# Predictions of a model fitted to DFT for known or invented materials

crystal & symmetry & system & functional & remark & result \\
\hline
yttrium oxide (110) (bixbyite type) with an iridium(111) overlayer & - & - & ML-r2SCAN+rVV10 with HSE06 band edges & - & electron Schottky barrier 2.86 eV \\
bismuth telluride monolayer in contact with rhodium(111) & - & - & ML-r2SCAN+rVV10 & - & unrelaxed work of adhesion 1.89 J m-2 \\
polar orthorhombic ZrO₂ & - & Al replacing Zr & ML-r2SCAN with HSE06 band edges & further charges may be stable & acceptor ionization energy (0/-) 1.09 eV \\
film of MgAu(110) on magnesium iodide (0001) & - & - & ML-r2SCAN+rVV10 with HSE06 band edges & this method failed a lab check & electron Schottky barrier 1.12 eV \\
CuPd₁₄Mn & Amm2, orthorhombic & - & ML-r2SCAN & - & predicted band gap 0.00 eV \\
Mg₀.₄Al₀.₃₄Sc₀.₂₆O₁.₃ glass & - & - & ML-r2SCAN+rVV10 & a learned potential made the glass & ρ 3.25 g/cc \\
La₂PbI₂ & P3̄m1, trigonal & - & ML-r2SCAN+rVV10 & - & predicted band gap 0.33 eV \\
BiSn₄Mg₅(110) & P4/mmm, tetragonal & - & ML-r2SCAN & - & surface energy 0.44 J m-2 \\
zinc-blende boron nitride (110)/barium stannate (100) stack & - & - & ML-r2SCAN+rVV10 with HSE06 band edges & - & VBO (BN relative to BaSnO₃) 0.80 eV \\
nickel monosilicide (001) with a titanium digermanide (010) overlayer, lattice match 2 & - & - & ML-r2SCAN+rVV10 & this method failed a lab check & work of separation (WoS) 2.50 J m-2 \\
MoSi-terminated trimolybdenum silicide (001) (A15 type) with a chromium(110) overlayer & - & - & ML-r2SCAN+rVV10 & this method failed a lab check & interfacial cleavage energy 4.14 J m-2 \\
amorphous SiO2/HfO2 with an oxide layer of 75% Ho and 25% Yb & - & - & ML-r2SCAN & a learned potential made the glass; this method failed a lab check; the HfO2 is largely crystalline & ΔVth -0.337 V \\